Estimates, from a fitted model

ML-estimated Debye temperature [K]:
PbHg3N (Pm-3m): 99.1
Ge$_{3}$LiSr: 271
Hf0.45Zr0.55Zn2 (Fd-3m): 310
MgBiSeTe: 194
Te2HgI: 122
HfPtIn: 247
Ni$_{6}$W$_{6}$Si: 399
ScPOsO: 378
Y3In5O12: 458
BaFe$_{2}$As$_{1.7}$Sb$_{0.3}$: 289
Ti$_{3}$Pt$_{0.55}$Au$_{0.45}$: 347
CaRu$_{4}$Ge$_{12}$: 358
V$_{3}$Ga$_{0.83}$Sn$_{0.17}$ (No. 223): 407
Ni$_{0.23}$Ga$_{0.77}$: 340
CuIr$_{2}$Te$_{3.48}$S$_{0.52}$: 169
Mn$_{2}$Co: 437
Cr$_{0.24}$Co$_{0.76}$: 548
CsTbMnSe$_{3}$: 169
CrAgSe$_{1.9}$O$_{0.1}$ (No. 160): 176
Hf3Pd3Sb4: 256
Al$_{0.76}$Co$_{1.24}$: 514
HfTiVN$_{3}$: 606
Eu$_{3}$Hf$_{2}$Co$_{6}$Si$_{2}$Ge$_{6}$: 321
HoAlAu$_{2}$: 177